Q: What does ML-DFT (r2SCAN) give for neutral V$_{\mathrm{Al}}$ in SbPdAl [Amm2, no. 38] (in the aluminum-rich limit)?
A: The ΔE$_f$ is 1.20 eV.

Task: estimate the ML-r2SCAN+rVV10 result for neutral V$_{\mathrm{Pd}}$ in PdZrF$_6$·4H$_2$O [P2$_1$/c, no. 14] (in the palladium-rich limit).
Answer: ΔE$_f$ 2.53 eV

Q: What does ML-DFT (r2SCAN) give for neutral V$_{\mathrm{O}}$ in NiCuAgO$_4$ [P2/m, no. 10] (in the oxygen-rich limit)?
A: The ΔE$_f$ is 1.05 eV.

Q: What does ML-DFT (r2SCAN) give for neutral V$_{\mathrm{Sr}}$ in RuY$_8$Sr [P6$_3$/mmc, no. 194] (in the strontium-rich limit)?
A: The ΔE$_f$ is 1.53 eV.

Q: What does ML-DFT (r2SCAN) give for a neutral Ga vacancy in Y9Mg11In18Ga7Pd6 [F222] (Ga-rich)?
A: The ΔE$_f$ is 1.03 eV.

Task: estimate the ML-DFT (r2SCAN) result for neutral V$_{\mathrm{N}}$ in Ti$_4$YN$_5$ [Immm, no. 71] (in the nitrogen-rich limit).
Answer: ΔE$_f$ 2.87 eV

Task: estimate the ML-DFT (r2SCAN) result for neutral V$_{\mathrm{S}}$ in TaTiS$_2$ [P4/mmm, no. 123] (in the sulfur-rich limit).
Answer: ΔE$_f$ 2.99 eV

Task: estimate the ML-DFT (r2SCAN) result for neutral V$_{\mathrm{O}}$ in Sr$_4$Sb$_2$O$_9$ [P6$_3$/m, no. 176] (in the oxygen-rich limit).
Answer: ΔE$_f$ 3.60 eV

Q: What does ML-DFT (r2SCAN) give for neutral Vac$_{\mathrm{Rh}}$ in Rh$_3$V [P6$_3$/mmc, no. 194] (in the rhodium-rich limit)?
A: The ΔE$_f$ is 2.58 eV.

Task: estimate the ML-DFT (r2SCAN) result for neutral V$_{\mathrm{Ir}}$ in Al$_4$IrNiMo$_2$ [R$\bar{3}$m, no. 166] (in the iridium-rich limit).
Answer: ΔE$_f$ 2.81 eV

Task: estimate the ML-DFT (r2SCAN) result for neutral Vac$_{\mathrm{O}}$ in Hf$_3$CoV$_4$O$_{12}$ [P$\bar{1}$, no. 2] (in the oxygen-rich limit).
Answer: ΔE$_f$ 5.86 eV

Q: What does ML-DFT (r2SCAN) give for neutral V$_{\mathrm{Si}}$ in Sc$_2$SiTe$_5$ [P4/mmm, no. 123] (in the silicon-rich limit)?
A: The ΔE$_f$ is 0.27 eV.

Task: estimate the ML-DFT (r2SCAN) result for neutral V$_{\mathrm{Ti}}$ in CoCu$_9$Ti$_2$ [P4/mmm, no. 123] (in the titanium-rich limit).
Answer: ΔE$_f$ 1.86 eV

Q: What does ML-DFT (r2SCAN) give for neutral V$_{\mathrm{Pd}}$ in Pd$_3$Ag$_2$Nb$_3$NaO$_{12}$ [P4/m, no. 83] (in the palladium-rich limit)?
A: The ΔE$_f$ is 1.34 eV.

Q: What does ML-DFT (r2SCAN) give for neutral V$_{\mathrm{Ir}}$ in C$_2$Ir$_2$O$_7$ [Fd$\bar{3}$m, no. 227] (in the iridium-rich limit)?
A: The ΔE$_f$ is 0.85 eV.

Q: What does ML-DFT (r2SCAN) give for neutral V$_{\mathrm{N}}$ in U$_7$ZrMn$_2$N$_{16}$ [Amm2, no. 38] (in the nitrogen-rich limit)?
A: The ΔE$_f$ is 0.24 eV.

Task: estimate the ML-DFT (r2SCAN) result for neutral V$_{\mathrm{Er}}$ in AlRh$_2$Er [Fm$\bar{3}$m, no. 225] (in the erbium-rich limit).
Answer: ΔE$_f$ 3.05 eV

Task: estimate the ML-DFT (r2SCAN) result for neutral V$_{\mathrm{Al}}$ in Al$_8$Mn$_2$Li [P2$_1$/c, no. 14] (in the aluminum-rich limit).
Answer: ΔE$_f$ 1.07 eV

Task: estimate the ML-r2SCAN+rVV10 result for neutral V$_{\mathrm{Pb}}$ in minium (Pb$_3$O$_4$) (in the lead-rich limit).
Answer: ΔE$_f$ 5.18 eV

Task: estimate the ML-DFT (r2SCAN) result for a neutral Ca vacancy in Ca3Au2Bi2 [Immm] (Ca-rich).
Answer: ΔE$_f$ 2.53 eV

Task: estimate the ML-DFT (r2SCAN) result for a neutral F vacancy in OPdF6 [P-1] (F-rich).
Answer: ΔE$_f$ 1.33 eV

Task: estimate the ML-DFT (r2SCAN) result for neutral V$_{\mathrm{O}}$ in Nb$_3$KO$_8$ [Ibam, no. 72] (in the oxygen-rich limit).
Answer: ΔE$_f$ 4.87 eV

Task: estimate the ML-DFT (r2SCAN) result for a neutral Ga vacancy in Ta5Ga2C3 [R-3m] (Ga-rich).
Answer: ΔE$_f$ 2.43 eV

Task: estimate the ML-DFT (r2SCAN) result for neutral V$_{\mathrm{In}}$ in In$_3$Ge [I$\bar{4}$, no. 82] (in the indium-rich limit).
Answer: ΔE$_f$ 0.38 eV

Task: estimate the ML-r2SCAN+rVV10 result for neutral V$_{\mathrm{K}}$ in NbK$_6$P$_3$O [P2$_1$3, no. 198] (in the potassium-rich limit).
Answer: ΔE$_f$ 1.56 eV

Task: estimate the ML-DFT (r2SCAN) result for neutral V$_{\mathrm{N}}$ in InSc$_3$N$_2$ [P6$_3$/mmc, no. 194] (in the nitrogen-rich limit).
Answer: ΔE$_f$ 5.02 eV

Task: estimate the ML-DFT (r2SCAN) result for neutral V$_{\mathrm{Pt}}$ in Pt$_2$Ti$_3$Hf [P4/mbm, no. 127] (in the platinum-rich limit).
Answer: ΔE$_f$ 3.76 eV

Task: estimate the ML-DFT (r2SCAN) result for neutral V$_{\mathrm{Cu}}$ in Cu$_2$BaGeS$_4$ [P3$_1$21, no. 152] (in the copper-rich limit).
Answer: ΔE$_f$ 0.55 eV

Q: What does ML-DFT (r2SCAN) give for neutral V$_{\mathrm{Cu}}$ in Au$_6$Cu$_2$Ge$_3$ [P$\bar{6}$2m, no. 189] (in the copper-rich limit)?
A: The ΔE$_f$ is 0.05 eV.

Task: estimate the ML-r2SCAN+rVV10 result for neutral V$_{\mathrm{Cs}}$ in W$_9$Ta$_2$Cs$_2$S$_{22}$ [Amm2, no. 38] (in the cesium-rich limit).
Answer: ΔE$_f$ 3.20 eV

Task: estimate the ML-r2SCAN+rVV10 result for neutral V$_{\mathrm{Se}}$ in SnPt$_3$Cs$_2$Se$_6$ [P$\bar{3}$m1, no. 164] (in the selenium-rich limit).
Answer: ΔE$_f$ 2.65 eV

Task: estimate the ML-DFT (r2SCAN) result for neutral V$_{\mathrm{O}}$ in AuNi$_3$O [Pm$\bar{3}$m, no. 221] (in the oxygen-rich limit).
Answer: ΔE$_f$ 2.20 eV